Machine-learning estimates, not calculations

α-Al2O3, Ga on Al's site next to interstitial Cr
functional: estimated HSE06
remark: shallow levels aren't counted
+3/+2 charge-state transition energy above the VBM: 1.67 eV

monoclinic ZrO2, S_O-C_i complex
functional: ML-HSE06
remark: shallow levels aren't counted
0/-2 charge-state transition energy above the VBM: 3.7 eV

4H-SiC, Br_C-S_C complex
functional: ML-HSE06
remark: shallow levels aren't counted
+5/+3 ionization level above the VBM: 1.05 eV

bixbyite In2O3, nearest-neighbour pair of La on the In sublattice and Se occupying one O site
functional: ML-predicted HSE06
remark: shallow levels aren't counted
+2/0 charge-state transition energy above the VBM: 1.45 eV

wurtzite AlN, Br on N's site next to a vacancy of N
functional: estimated HSE06
remark: shallow levels aren't counted
ε(+3/+2) referenced to the valence band edge: 2.9 eV

wurtzite GaN [P63mc], N interstitial beside La replacing a Ga atom
functional: estimated HSE06
remark: shallow levels aren't counted
transition level above valence band (+1/0): 1.73 eV

α-quartz GeO2 [P3121], complex of sodium substituting for germanium and a beryllium interstitial
functional: estimated HSE06
remark: shallow levels aren't counted
ε(+1/0) above the valence band maximum: 1.97 eV

zinc-blende GaSb, N on Sb's site next to Ti on Ga's site
functional: ML-estimated HSE06
remark: shallow levels aren't counted
transition level above valence band (+1/0): 0.59 eV

polar orthorhombic HfO2, Hf_O substitution next to tellurium in place of one oxygen atom
functional: estimated HSE06
remark: shallow levels aren't counted
(-2/-3) level measured from the valence band maximum: 5.73 eV

HfZrO4 [Pc], nearest-neighbor pair of interstitial Co and Y replacing a Zr atom, an ordered alloy
functional: ML-estimated HSE06
remark: shallow levels aren't counted
transition level above valence band (+1/0): 2.9 eV

silicon, B_Si-O_Si pair
functional: ML-estimated HSE06
remark: shallow levels aren't counted
transition level above valence band (+1/0): 0.62 eV

diamond (C), first-neighbour pair formed by Hf at a site normally held by C and a single H interstitial
functional: surrogate HSE06
remark: shallow levels aren't counted
transition level for 0/-1 relative to the VBM: 3.67 eV

InGaZnO4 [P2/m], K on In's site next to K on In's site, an ordered alloy
functional: ML-predicted HSE06
remark: shallow levels aren't counted
transition level above valence band (0/-1): 1.29 eV

α-CaF2, nearest-neighbour configuration of a single N atom replacing F and the S_F substitutional defect
functional: ML-HSE06
remark: shallow levels aren't counted
location of ε(+6/+5) above the valence band edge: 0.4 eV

cubic InP [F-43m], N in place of one P atom paired with a V_P vacancy
functional: ML-estimated HSE06
remark: shallow levels aren't counted
thermodynamic +1/-1 level above the valence band: 1.07 eV

β-Ga2O3, interstitial Mn next to interstitial N
functional: ML-HSE06
remark: shallow levels aren't counted
+4/+3 thermodynamic level (from VBM): 0.72 eV